| Crystal | Symmetry | System | Method | Remark | Result |
|---|---|---|---|---|---|
| In3PS3 | Pmn21 | - | ML-DD-r2SCANH | - | estimated bandgap energy 2.12 eV |
| amorphous Zr0.89Ba0.11O0.13N1.17 | - | - | ML-DFT (r2SCAN) | a learned potential made the glass | εs 27.1 |
| orthorhombic LiNH3I | #36 | Vac_H migration, ion charge: 3, path: the easiest | ML-HSE06 on a learned potential's paths | - | activation energy for migration 0.29 eV |
| tetragonal Nb3Ca2Li2SbO13 | #81 | Li hopping between interstitial positions, ion charge: 1, path: the easiest | ML-r2SCAN on a learned potential's paths | - | activation energy for migration 0.52 eV |
| tetragonal intermetallic MgNi | #123 | Vac_Ni migration, path: the easiest | ML-r2SCAN on a learned potential's paths | - | activation energy for migration 1.24 eV |
| rhombohedral bismuth | #166 | Mn as a dilute alloying solute | ML-r2SCAN+rVV10 | - | solution enthalpy referenced to the pure solute element 1.04 eV |
| Nb2PdSe6 in bilayer form | - | - | ML-r2SCAN+rVV10 | this method failed a lab check | interlayer separation energy 0.355 J/m^2 |
| orthorhombic lanthanum tin selenide (LaSn2Se4) | #63 | - | ML-r2SCAN+rVV10 | - | bulk modulus B0 57 GPa |
| InAs0.3125P0.6875/MgS0.5625Se0.125Te0.3125 heterojunction, coherently strained to (001)-oriented GaAs | - | - | ML-HSE06 + spin-orbit coupling | this method failed a lab check | VBO (first layer relative to the second layer) 0.78 eV |
| orthorhombic Al2ZnAs2Se | #31 | - | ML-r2SCAN+rVV10 | - | formation enthalpy -0.66 eV atom⁻¹ |
| cubic ordered AlAs0.875P0.125 | #216 | single As ↔ Al site swap, charge: 0 | ML-DFT (r2SCAN) | - | formation energy of a close antisite pair 3.29 eV |
| β-Al1.5In0.25Ga0.25O3/β-Al0.5In0.5GaO3 on β-Al0.75Ga1.25O3(010) | - | - | an ML model of a dielectric-dependent hybrid + spin-orbit coupling | this method failed a lab check | VBO (first layer relative to the second layer) -0.45 eV |
| cubic aluminum arsenide | #216 | Zn atom occupying an Al lattice site | ML-hybrid DFT (HSE06) | further charges may be stable | (0/-) CTL above the VBM 0.11 eV |
| TaAs(103) deposited on TiN(100) | - | - | ML-r2SCAN+rVV10 | this method failed a lab check | work of interfacial separation 1.26 J/m^2 |
| Ge2TeS | Pm | - | ML-HSEsol | - | estimated bandgap energy 0.20 eV |
| tetragonal intermetallic Zr2Pd9Au | #123 | neutral Pd vacancy defect, in the palladium-rich limit | ML-DFT (r2SCAN) | - | energy of formation 1.41 eV |
| triclinic actinium praseodymium zinc oxide (Ac6Pr4Zn10O25) | #1 | - | ML-hybrid DFT (HSE06) | 4f levels left out | estimated bandgap energy 3.33 eV |
| amorphous Al37Cu26B22P15 oxide | - | - | ML-r2SCAN with HSE06's shift | a learned potential made the glass; this method failed a lab check | estimated Tauc gap energy ET 4.64 eV |
| Pnma ZrGe(010) on P6422 TaSi2(10-10), fit 2 | - | - | ML-r2SCAN+rVV10 | this method failed a lab check | work of interfacial separation 3.01 J/m^2 |
| monoclinic lanthanum selenate | #6 | - | ML-HSE06, on the structure from r2SCAN | - | high-frequency dielectric constant ε∞ 2.61 |
| triclinic aluminum chromium oxide (Al19CrO30) | #1 | - | ML-r2SCAN+U | - | bulk modulus B0 239 GPa |
| interface between WSi2 and 3C-SiC(001) | - | - | ML-r2SCAN with HSE06 band edges | this method failed a lab check | n-type SBH 0.52 eV |
| HfN(100) deposited on hexagonal Co(10-10) | - | - | ML-r2SCAN+rVV10 | this method failed a lab check | work of interfacial separation 3.12 J/m^2 |
| monoclinic Hg2P3Cl | #15 | Br atom occupying a Cl lattice site, growth conditions giving the lowest defect formation energy | ML-r2SCAN with HSE06 band edges | further charges may be stable | formation energy with the Fermi level at midgap 0.08 eV |